Output of a DFT surrogate for materials that may not exist:

[ML-r²SCAN] LiAgZnCl4 (No. 74): mh* = 2.39 m0